Machine-learning estimates, not calculations

{"compound": "SiC", "space_group": "F-43m", "system": "interstitial fluorine diffusion, 3C, charge +1", "method": "ML-estimated r2SCAN", "long-range migration barrier [eV]": 2.3}